Surrogate-model predictions

According to ML-estimated r2SCAN+rVV10, P63/mmc Zr(0001) on Pm-3m SrMnO3(111) (remark: this method failed a lab check: work of separation) has a work of separation of 4.63 J m-2.